Machine-learning estimates, not calculations

1. rutile GeO2 (P42/mnm), Ba_Ge-V_Ge pair: ML-predicted HSE06 binding energy (Fermi level at mid-gap) 2.51 eV
2. sphalerite ZnSe, In on Zn's site next to interstitial Be: estimated HSE06 complex binding energy for total charge +3 -0.83 eV